We used a machine-learned model to estimate what the named method would give for every value below; these are not calculations or measurements. Some random noise has been added.

Surrogate DFT-r2SCAN | Ag (111) bonded to MoB (110) with 2.7 chlorine atoms per square nanometre in between (remark: not checked against measurements) | work of adhesion (energy per area to part the interface into relaxed surfaces, leaving the impurity where the energy is lower) | 0.7 J/m^2
When RuAl (110) on VC (110) with an amount of fluorine equivalent to 1/2 ML trapped beneath the film (remark: not checked against measurements) is treated with surrogate DFT-r2SCAN, the work of adhesion (energy per area to part the interface into relaxed surfaces, leaving the impurity where the energy is lower) is 1.7 J/m^2.
Property: dopant segregation energy (best interface site relative to the semiconductor interior, negative if the interface is preferred); system: an interstitial sulfur atom in the interfacial region of Cu/Si (111) (remark: an idealized interface); surrogate DFT-r2SCAN value: -1.25 eV.
With surrogate DFT-r2SCAN, the minimum segregation energy (interface minus semiconductor interior, at the most favourable site) for the H_i defect located at the Si (111)/Ti₃Rh₅ (relaxed from COD 1523696) boundary (remark: an idealized interface) is about -0.90 eV.
The surrogate DFT-HSE06 value of the pairing energy (neutral defects, positive means attraction) for a complex of a substitutional Sc impurity and a substitutional vanadium impurity in diamond cubic Si is about 3.1 eV.
Turning to a complex of one vacancy and two Si and two Te on adjoining lattice sites in germanium (remark: all defects neutral), the surrogate DFT-HSE06 total vacancy-dopant binding energy amounts to 4.8 eV.
The surrogate DFT-HSE06 value of the association energy (neutral pair from neutral constituents, positive = bound) for bromine incorporated on the germanium sublattice paired with copper incorporated on the germanium sublattice (Br_{Ge}–Cu_{Ge}) in zinc-blende SiGe (modeled as an ordered alloy) is 1.92 eV.
Checked the surrogate DFT-HSE06 complex binding energy for neutral defects (positive means attraction) for Pt_i–P_O in hafnium silicate (I4_1/amd) and got 5.56 eV.
If surrogate DFT-HSE06 is used for Crᵢ–Liᵢ in α-Ge, the resulting binding energy of the complex (neutral pair from neutral constituents, energy released on pairing) is 0.94 eV.
With the surrogate DFT-r2SCAN functional, the relaxed work of separation (cost per unit area of detaching the film, with the impurity on the more favourable face) for an overlayer of Ag (111) on La₂SiO₅ (-101) with 0.55 ML of chlorine at the buried interface (remark: not checked against measurements) works out to 0.5 J/m^2.
Turning to an extra titanium atom between lattice sites at the LaOs₂ (relaxed from COD 1537874)/Si (111) interface (remark: an idealized interface), the surrogate DFT-r2SCAN dopant segregation energy (best interface site relative to the semiconductor interior, negative if the interface is preferred) amounts to about -1.6 eV.
Based on surrogate r2SCAN+rVV10, the work of adhesion (energy per area to part the interface into relaxed surfaces, leaving the impurity where the energy is lower) for Pb (111) on MgO (110) with 6.7e14 oxygen atoms per square centimetre where the two meet (remark: this method failed a lab check: a work of adhesion's change between two substrates) is estimated at about 1.2 J/m^2.
With the surrogate r2SCAN+rVV10 functional, the work of separation for Ca (111) on ScB₂ (10-11) with silicon at a dose of 3.2e14 cm^-2 between them (remark: this method has passed no lab check, and failed one on pairs that react) works out to 1.9 J/m^2.
The best-site segregation energy (interface minus semiconductor interior) obtained with surrogate DFT-r2SCAN for an extra nickel atom between lattice sites in the interfacial region of Mo₃Ge/Si (110) (remark: an idealized interface) is -1.53 eV.
Entry for a chromium–copper defect pair (Crᵢ–Cuᵢ) in tetragonal STO: surrogate DFT-HSE06 binding energy for neutral defects (energy cost of separating the pair) = 0.5 eV.
The total association energy (energy released when the vacancy and all dopants come together, all species neutral) obtained with surrogate DFT-HSE06 for a complex of one vacancy and three Al and one In on adjoining lattice sites in diamond cubic Si (Fd-3m) is 5.37 eV.
Surrogate r2SCAN+rVV10 | the Ru (0001)-on-Y₂SiO₅ (-111) interface carrying oxygen at a dose of 1.1e15 cm^-2 (remark: this method failed a lab check: a work of adhesion's change between two substrates) | relaxed work of adhesion | 0.9 J/m^2
